Machine-learning estimates for materials that may not exist

We ran ML-DFT (r2SCAN) on amorphous hafnium oxide with a PtIr overlayer (remark: a learned potential made the glass; this method failed a lab check) and found that its EWF is 5.00 eV.

When amorphous hafnium silicate with a BaCu overlayer is calculated with ML-DFT (r2SCAN) (remark: a learned potential made the glass; this method failed a lab check), the EWF is 3.66 eV.

When amorphous hafnium oxide with a MgTi overlayer is calculated with ML-DFT (r2SCAN) (remark: a learned potential made the glass; this method failed a lab check), the EWF is 3.34 eV.

When amorphous alumina with a Si3Pt overlayer is calculated with ML-DFT (r2SCAN) (remark: a learned potential made the glass; this method failed a lab check), the EWF is 4.08 eV.

We ran ML-DFT (r2SCAN) on amorphous hafnium oxide with a crystalline TlC overlayer, with 7 interfacial O atoms per nm² (remark: a learned potential made the glass; this method failed a lab check) and found that its EWF is 4.80 eV.

When Ta3Y on amorphous HfO2 with 2 O/nm² between them is calculated with ML-DFT (r2SCAN) (remark: a learned potential made the glass; this method failed a lab check), the EWF is 3.45 eV.

We ran ML-DFT (r2SCAN) on largely disordered Tl on amorphous Al2O3 (remark: a learned potential made the glass; this method failed a lab check) and found that its EWF is 3.75 eV.

When Bi3Ta on amorphous HfO2 is calculated with ML-DFT (r2SCAN) (remark: a learned potential made the glass; this method failed a lab check), the EWF is 4.35 eV.

When crystalline ZrAlN2 on amorphous HfO2 with 7 O/nm² between them is calculated with ML-DFT (r2SCAN) (remark: a learned potential made the glass; this method failed a lab check), the EWF is 4.88 eV.

When amorphous alumina with a crystalline Zr3ScC4 overlayer, with 4.5 interfacial O atoms per nm² is calculated with ML-DFT (r2SCAN) (remark: a learned potential made the glass; this method failed a lab check), the EWF is 3.68 eV.

We ran ML-DFT (r2SCAN) on amorphous hafnium oxide with a crystalline trititanium aluminide overlayer (remark: a learned potential made the glass; this method failed a lab check) and found that its EWF is 3.66 eV.

When amorphous alumina with a Cr3Ta overlayer is calculated with ML-DFT (r2SCAN) (remark: a learned potential made the glass; this method failed a lab check), the EWF is 3.98 eV.